Task: estimate the ML-r²SCAN result for ZrTi4Cu in P4/mmm.
Answer: shear modulus G 42.7 GPa

Q: What does ML-r2SCAN+rVV10 give for Ni$_5$Sn$_2$Te$_7$ in C2?
A: The shear modulus G is 33.0 GPa.

Q: What does ML-r²SCAN give for LiH$_2$AsO$_4$ in Pna2$_1$?
A: The shear modulus G is 17.4 GPa.

Q: What does ML-r2SCAN+rVV10 give for TlCl in Cmcm?
A: The shear modulus G is 8.5 GPa.

Task: estimate the ML-r2SCAN+rVV10 result for (O$_2$)Zn$_2$F$_6$ in Pmm2.
Answer: shear modulus G 21.1 GPa

Task: estimate the ML-r2SCAN+rVV10 result for Ca$_3$RhSb$_2$ in Pnma.
Answer: shear modulus G 26.8 GPa

Q: What does ML-r²SCAN give for Sr$_{10}$Al$_3$Si$_{12}$Sn$_6$Rh$_{13}$ in R3m?
A: The shear modulus G is 41.3 GPa.

Task: estimate the ML-r2SCAN+U result for BaWO$_4$ in Pca2$_1$.
Answer: shear modulus G 35.2 GPa

Q: What does ML-r²SCAN give for TiPdPb in P-4?
A: The shear modulus G is 37.3 GPa.

Task: estimate the ML-r2SCAN+rVV10 result for Th$_4$Si$_2$GeTe$_2$As$_3$ in R3m.
Answer: shear modulus G 34.8 GPa

Task: estimate the ML-r²SCAN result for La$_2$CoIn in P4/mmm.
Answer: shear modulus G 25.1 GPa

Q: What does ML-r2SCAN+U give for La$_3$Ga$_3$Cr$_2$O$_{12}$ in Ia-3d?
A: The shear modulus G is 77 GPa.

Q: What does ML-r2SCAN+rVV10 give for Hf2In2TeSeS10 in P-3m1?
A: The shear modulus G is 17.6 GPa.

Q: What does ML-r²SCAN give for Y4CuSe2S in P2/m?
A: The shear modulus G is 40.0 GPa.

Task: estimate the ML-r²SCAN result for Cd$_2$Bi$_3$As$_2$P$_2$ in Pmc2$_1$.
Answer: shear modulus G 16.7 GPa

Q: What does ML-r²SCAN give for Cu$_4$ZrO$_4$ in P2$_1$/c?
A: The shear modulus G is 22.7 GPa.

Q: What does ML-r²SCAN give for Y$_2$N$_3$H$_3$ in P-1?
A: The shear modulus G is 39.3 GPa.

Task: estimate the ML-r²SCAN result for ScZr$_2$Ge in P4/mmm.
Answer: shear modulus G 47.7 GPa

Task: estimate the ML-r2SCAN+U result for CuMgSnVO$_6$ in P2$_1$/c.
Answer: shear modulus G 44.4 GPa

Task: estimate the ML-r²SCAN result for SrSc$_2$MgHf$_4$ in R-3m.
Answer: shear modulus G 31.0 GPa

Q: What does ML-r²SCAN give for LaGdAl$_4$ in F-43m?
A: The shear modulus G is 54 GPa.

Q: What does ML-r2SCAN+rVV10 give for antiperovskite K$_3$OBr?
A: The shear modulus G is 15.1 GPa.

Q: What does ML-r²SCAN give for Na$_4$Cd$_3$Ge$_6$N$_8$ in Fmm2?
A: The shear modulus G is 43.5 GPa.

Task: estimate the ML-r2SCAN+rVV10 result for CoSn5Se6S5 in P4/mnc.
Answer: shear modulus G 22.7 GPa